Surrogate-model predictions

Compound; Space group; System; Method; Result
SiC; F-43m; Nb interstitial in charge state +3, 3C; surrogate r2SCAN; energy barrier for diffusion (excluding formation) 2.42 eV
GeO2; P42/mnm; vanadium migration by the interstitial mechanism, rutile, charge 0; estimated DFT-r2SCAN; migration barrier 0.75 eV
InP; -; Ge_i with charge +4, zinc-blende; surrogate r2SCAN; kinetic barrier to long-range diffusion 1.95 eV
monoclinic ZrO2; -; interstitial vanadium diffusion, q = +2; ML-predicted DFT (r2SCAN); migration barrier 2.76 eV
bixbyite Sc2O3; -; F(i) with charge -1; ML-estimated r2SCAN; migration barrier 1.62 eV
wurtzite AlN; -; interstitial Bi in the 0 charge state; ML-predicted HSE06; activation energy for migration 1.1 eV
WSe2; P63/mmc; interstitial Ta atoms carrying total charge +1, bulk 2H; ML-r2SCAN; energy barrier for diffusion (excluding formation) 1.63 eV
zinc-blende ZnS; -; S-site Si with an adjacent S vacancy in the +2 charge state; surrogate r2SCAN; rate-limiting migration barrier 1.81 eV
La2O3; -; 0 state of Se atom at an interstitial site, hexagonal; estimated HSE06; kinetic barrier to long-range diffusion 0.88 eV
Cu; Fm-3m; phosphorus hopping via vacancies, fcc, on Cu's site, paired with a vacancy of Cu; ML-r2SCAN; migration barrier 0.9 eV
AlAs; F-43m; As-site F with an adjacent As vacancy with charge -1, zinc-blende; surrogate r2SCAN; migration barrier 2.51 eV
rhombohedral LiTaO3; -; N(O) diffusing via V(O) carrying total charge -1; ML-predicted r2SCAN; energy barrier for diffusion (excluding formation) 3.35 eV